Estimates for ideal, clean interfaces

ML-r2SCAN+rVV10 run on Pm-3m YbIn(110) on Fm-3m CaS(100) (remark: this method failed a lab check: work of separation) finished: work of separation = 0.73 J m⁻²
ML-r2SCAN+rVV10 run on SrNbO3(010) (Pnma)/Hf3Te2(001) (I4/mmm) junction finished: work of separation = 0.86 J m⁻²